ML-r²SCAN+rVV10 gives tetragonal Cr4Se5 (space group I4/m) a predicted E_g of 0.0 eV.